Estimates, from a fitted model

For each compound: ML-estimated lattice constant a [Å]; ML-estimated shear modulus [GPa]
cubic Ba₂SmSb₀.₂Nb₀.₈O₆ (#225) | 7.82, 69
rhombohedral Cs₂TeH₆SeO₁₀ (#146) | 9.49, 10.6
GdFe3Au4O12 (R32) | 7.92, 52
LiNbSe2 (P-3m1) | 3.448, 46.9
tetragonal La₀.₄Gd₀.₆Ni₀.₇₂Bi₁.₉₁ (#129) | 4.794, 29.5
cubic Na₃LaMg₄S₁₂ (#204) | 9.93, 22.6
tetragonal MgHg(SCN)₄ (#82) | 11.63, 7.0
tetragonal ZrSiO (#129) | 3.433, 118
rhombohedral Ba₀.₃₉Sr₂.₆₁V₂O₈ (#166) | 6.220, 36.4
tetragonal SbS₂ (#129) | 4.323, 18.1
cubic Ru₀.₉₅Pt₀.₀₅ (#225) | 4.001, 182
rhombohedral Y₂Rh₇ (#166) | 5.142, 65
cubic ZrGaF₆ (#225) | 9.43, 13.7
hexagonal Ba₀.₉Zn₀.₁MnO₃ (#186) | 6.000, 52
rhombohedral silver hexafluoroarsenate (#148) | 5.573, 6.3
cubic AgK₂Se₃I (#216) | 8.71, 8.4
hexagonal V₁.₉₈Nb₀.₀₂Si₀.₉₁C (#194) | 2.962, 129
cubic Rb₂YAgF₆ (#225) | 8.31, 17.4
CsTa3Se2S12 (P-3m1) | 8.50, 12.4
trigonal Ba₃MgTa₂S₉ (#164) | 6.70, 32.4
rhombohedral In₁.₁₈₆₂Sc₀.₇₉₀₈P₀.₀₁₄O₃ (#167) | 6.172, 74
rhombohedral RbPtS₂ (#166) | 5.678, 15.6
Au2Co12P7 (P-6) | 8.69, 82
EuH3GeSO7 (P41) | 7.36, 32.4
Hf4Cd2S (Fd-3m) | 11.38, 55
LiNaBaH3 (P63/mmc) | 4.782, 18.9
hexagonal Lu₅Ni₁₉O₆ (#191) | 4.968, 70
hexagonal K₂.₇Rb₀.₃N (#193) | 7.81, 4.82
Cs2Sn0.97In0.1I5.9 (Fm-3m) | 11.69, 5.1
cubic CuPdCr₄Se₈ (#216) | 10.42, 27.7
hexagonal LuAuAl (#186) | 6.81, 45.7
Mn3Cu0.26Zn0.74N0.95 (Pm-3m) | 4.074, 84